# Values estimated by a neural network for possibly hypothetical materials (not first-principles results)

formula  space group  system  method  surface energy [J/m2]
Sn2SiS6  I-42d  (116) facet  ML-r2SCAN+rVV10  0.51